Estimated by a model fitted to DFT

{"compound": "PbSe(111)/Bi2O2Se(103) junction", "method": "estimated r²SCAN+rVV10", "work of separation [J/m²]": 0.39}